Estimates for ideal, clean interfaces

rhombohedral IrF3 (10-14) with a hexagonal PdTe (10-10) overlayer / surrogate r2SCAN+rVV10 (remark: this method failed a lab check: work of separation) / work of separation 1.75 J/m²
AgMg (110) coating on LiCl (110) / surrogate r2SCAN+rVV10 (remark: this method failed a lab check: a work of adhesion's change between two substrates) / work of separation 0.38 J/m²
P-6m2 WC(10-10) on Fd-3m Pd13Te3(100) / surrogate r2SCAN+rVV10 / work of separation 3.36 J/m²
orthorhombic perovskite SrNbO3 (100) with a tetragonal Zr3Te (110) overlayer / surrogate r2SCAN+rVV10 / work of separation 2.53 J/m²
Fd-3m NdPt2(110) on Pm-3m PrCd(110) / surrogate r2SCAN+rVV10 / work of separation 2.9 J/m²
rhombohedral KPrS2 (10-14) with a rhombohedral RbPrSe2 (10-11) overlayer / surrogate r2SCAN+rVV10 / work of separation 0.37 J/m²
P-6m2 WC(10-10) on I4/mcm Co2B(101) / surrogate r2SCAN+rVV10 / work of separation 4.73 J/m²
rhombohedral AlF3 (10-14) with a tetragonal Hf3Si2 (100) overlayer / surrogate r2SCAN+rVV10 (remark: this method failed a lab check: work of separation) / work of separation 1.23 J/m²
orthorhombic PtGeSe (010) with a rhombohedral Ti8C5 (01-12) overlayer / surrogate r2SCAN+rVV10 (remark: this method failed a lab check: work of separation) / work of separation 2.12 J/m²
cubic ScB12 (110) with a cubic LaNi2 (100) overlayer / surrogate r2SCAN+rVV10 / work of separation 3.76 J/m²
orthorhombic CaH2 (100) with a ζ-Fe2N-type W2C (111) overlayer / surrogate r2SCAN+rVV10 (remark: this method failed a lab check: work of separation) / work of separation 2.38 J/m²
Co2Si-type Ni2Ge (100) with a face-centered cubic Pt (110) overlayer / surrogate r2SCAN+rVV10 / work of separation 4.24 J/m²
cubic Li2Te (110) with a face-centered cubic Rh (100) overlayer / surrogate r2SCAN+rVV10 (remark: this method failed a lab check: work of separation) / work of separation 1.76 J/m²
pyrite-type PdSb2 (110) with a hexagonal TaSi2 (10-10) overlayer / surrogate r2SCAN+rVV10 / work of separation 2.59 J/m²
hexagonal VP (10-10) with a hexagonal Ru (10-10) overlayer / surrogate r2SCAN+rVV10 / work of separation 4.36 J/m²
B1 NaH (100) with a hexagonal Ti (10-10) overlayer / surrogate r2SCAN+rVV10 (remark: this method failed a lab check: work of separation) / work of separation 1.21 J/m²
anti-ThCr2Si2-type Gd2BiO2 (001) with a MAX-phase Ti2GaN (0001) overlayer / surrogate r2SCAN+rVV10 / work of separation 3.28 J/m²
pyrochlore Bi2Ir2O7 (111) with a face-centered cubic Au (111) overlayer / surrogate r2SCAN+rVV10 / work of separation 1.39 J/m²
tetragonal Hf2Si (001) with a cubic TiC (100) overlayer / surrogate r2SCAN+rVV10 / work of separation 3.54 J/m²
tetragonal CoPt (001) with a cubic VN (100) overlayer / surrogate r2SCAN+rVV10 / work of separation 3.62 J/m²
rhombohedral RbYS2 (11-20) with a hexagonal Cd (10-10) overlayer / surrogate r2SCAN+rVV10 (remark: this method failed a lab check: work of separation) / work of separation 0.55 J/m²
rhombohedral RbSmSe2 (10-11) with a rhombohedral RbSmS2 (10-11) overlayer / surrogate r2SCAN+rVV10 / work of separation 0.91 J/m²
chalcopyrite MgGeAs2 (001) with a cubic CsBr (100) overlayer / surrogate r2SCAN+rVV10 / work of separation 0.8 J/m²
tetragonal Pd4Se (100) with a GdFeO3-type SrRuO3 (010) overlayer / surrogate r2SCAN+rVV10 / work of separation 2.41 J/m²